Estimates, from a fitted model

Keep in mind that the ML-estimated highest optical mode frequency of BiP2HO7 is 1625 cm-1.
For FeBr1.4I0.6: ML-estimated highest phonon frequency ≈ 336 cm⁻¹
ML-estimated highest zone-center phonon frequency of PFeCrO7 is 1106 cm⁻¹ at RT.
KSr(BH4)3, ML-estimated highest phonon frequency: 288 meV (RT)